# Machine-learning estimates for possibly hypothetical materials

Formula; Space group; Case; Functional; Remark; Result
Y2Mg4C3Se; P21/m, monoclinic; -; ML-DFT (r2SCAN); -; interband contribution to ε2 at 5 eV 6.93
Cs5Co2O4; P-1, triclinic; -; ML-DFT (r2SCAN); -; bulk modulus divided by modulus of rigidity 2.94
Bi8Al2MoSi9O36; Pm, monoclinic; -; ML-hybrid DFT (HSE06); -; predicted direct band gap 3.94 eV
Au6Zn2Al; C2/m, monoclinic; -; ML-DFT (r2SCAN); -; optical dielectric constant (real part, 633 nm) -16.9
HgAuF4; P-1; -; ML-r2SCAN shifted to the HSE06 gap; -; direct optical absorption coefficient α at λ = 589 nm 0.0 per μm
Ag2MgSiSe2S2; C2, monoclinic; Al(Mg); ML-r2SCAN, against HSE06's band edges; -; ionization energy of the deepest defect level, measured from the nearer band edge 0.366 eV
RuAl(110) on Sn-ended SrSnO3(010) (orthorhombic perovskite structure); -; -; ML-r2SCAN+rVV10; this method failed a lab check; wetting angle θ 100 °
Pt(100) on top of Co2MnGa(111); -; -; ML-r2SCAN+rVV10; -; d_min (film–substrate) 2.47 Å
NH4TiOCl3; Pma2, orthorhombic; -; ML-hybrid DFT (HSE06); -; electronic polarisability 14.7 Å³ per formula unit
MgBiO2Cl; Cmcm, orthorhombic; -; ML-DFT (r2SCAN); -; electron polaron effective mass 1.25 mₑ
Sr4DyTaO12; P-1, triclinic; -; ML-DFT (r2SCAN); -; vibrational Helmholtz energy A_vib at 50 K 58.1 meV per atom
Ce3Te4; I-43d, cubic; -; ML-r2SCAN+rVV10; -; vibrational Helmholtz energy A_vib at 100 K 8.8 meV per atom